Estimated by a model fitted to DFT

formula & symmetry & system & theory & remark & result \\
\hline
monoclinic ZrO2 & P21/c & carbon at an oxygen site paired with a selenium atom occupying an oxygen site & estimated HSE06 & shallow levels aren't counted & ε(+1/0) referenced to the valence band edge 2.94 eV \\
alpha-quartz SiO2 & - & one Cu atom in place of a host Si atom adjacent to an extra F atom between lattice sites & ML-estimated HSE06 & - & binding energy at E_F = the valence band's top 0.99 eV \\
2H-WSe2 & P63/mmc & rhenium substituting for tungsten next to a Mn_i interstitial & ML-estimated HSE06 & shallow levels aren't counted & +3/+2 thermodynamic level below the CBM 1.35 eV \\
rutile GeO2 & P42/mnm & nearest-neighbor pair of the Ge vacancy and Na in place of one Ge atom & ML-estimated HSE06 & - & energy lowering upon pairing, Na_Ge(-3) + v_Ge(-2) → Na_Ge–v_Ge(-5) -0.52 eV \\
monoclinic HfO2 & P21/c & Al_Hf-Mo_Hf pair & surrogate HSE06 & shallow levels aren't counted & E(-1/-2) − E_VBM 4.75 eV \\
zinc-blende GaAs & F-43m & Re on Ga's site next to a vacancy of As & surrogate HSE06 & - & Fermi-level-dependent binding energy at the valence band's top -0.05 eV \\
4H-SiC & - & Li at an interstitial site with the P-on-C substitution as its nearest neighbour & estimated HSE06 & - & binding energy (positive if they attract) (between neutral defects) 0.97 eV \\
rutile SnO2 & - & Cu_i defect paired with one Na atom in an interstitial position at nearest-neighbour distance & ML-predicted HSE06 & shallow levels aren't counted & transition level below conduction band (+2/0) 0 eV \\
wurtzite AlN & - & As on N's site next to Zr on Al's site & surrogate HSE06 & shallow levels aren't counted & (+1/0) level measured from the valence band maximum 4.31 eV \\
α-Al2O3 & - & substitutional Zn on the Al site and Fe substituting for Al side by side & surrogate HSE06 & shallow levels aren't counted & +1/0 charge-state transition energy above the VBM 0.95 eV \\
wurtzite GaN & - & Si_Ga substitutional defect as a nearest neighbour of a vacancy left by a missing Ga atom & ML-predicted HSE06 & shallow levels aren't counted & ε(0/-1) above the valence band maximum 1.49 eV \\
AlAs & F-43m & S interstitial with charge +2, zinc-blende & surrogate HSE06 & - & migration enthalpy 1.37 eV \\
beta-Ga2O3 & C2/m & complex of Cd on the Ga site and a Ga vacancy & surrogate HSE06 & shallow levels aren't counted & thermodynamic charge transition level (-3/-4) from the valence band 2.59 eV \\
zinc-blende InP & - & complex of W substituting for In and the Hf_In substitutional defect at nearest-neighbour separation & ML-estimated HSE06 & - & binding energy for E_F pinned at the conduction band's bottom 0.18 eV \\
zinc-blende BAs & - & F substituting for As directly beside an interstitial H atom & surrogate HSE06 & shallow levels aren't counted & thermodynamic charge transition level (+1/0) from the valence band 1.04 eV \\
rutile TiO2 & P42/mnm & S on the O sublattice and the Zn_Ti substitutional defect on neighbouring sites & ML-predicted HSE06 & - & stabilization energy of the pair in S_O(+6) + Zn_Ti(-2) → S_O–Zn_Ti(+4) 1.62 eV \\
Sc2O3 & - & Cl_i(+3), bixbyite & ML-estimated HSE06 & - & migration barrier 2.16 eV \\
crystalline InGaZnO4, with Ga and Zn ordered in rows & - & Mn on Ga's site next to Sn on In's site & ML-predicted HSE06 & - & binding energy for E_F pinned at the valence band's top -0.57 eV \\
HfZrO4 & Pc & complex of carbon on the oxygen site and strontium on the hafnium site, an ordered alloy & estimated HSE06 & - & reaction energy gain for C_O(+2) + Sr_Hf(-2) → C_O–Sr_Hf(0) 1.34 eV \\
bulk 2H-MoS2 & - & Na on Mo's site next to interstitial O & ML-HSE06 & - & energy released by the reaction Na_Mo(-2) + O_i(0) → Na_Mo–O_i(-2) 0.53 eV \\
wurtzite ZnO & - & P_O substitution paired with a P atom occupying a Zn site & surrogate HSE06 & - & defect-pair binding energy for P_O(-1) + P_Zn(+1) → P_O–P_Zn(0) 1.66 eV \\
bixbyite Y2O3 & - & C_O-Y_O complex & ML-HSE06 & shallow levels aren't counted & thermodynamic +7/+5 level above the valence band 1.42 eV \\
tetragonal SrTiO3 & - & Ga on Ti's site next to interstitial N & ML-HSE06 & - & binding energy for all-neutral constituents 1.73 eV \\
zinc-blende GaSb & - & Mn replacing a Ga atom beside Al replacing a Ga atom & ML-estimated HSE06 & - & binding energy (positive if they attract) (Fermi level at mid-gap) 0.03 eV \\